BaYO(BO3) (space group Aem2), (001) surface, from the bulk band edges
functional: ML-r²SCAN
ionisation energy: 4.20 eV

AgCuCd2Zn4GeSe9 (space group P1), Gd substituting for Ag (Gd_Ag)
functional: ML-DD-RSH-CAM
remark: further charges may be stable; 4f levels left out
(0/1−) charge transition level above the VBM: 2.02 eV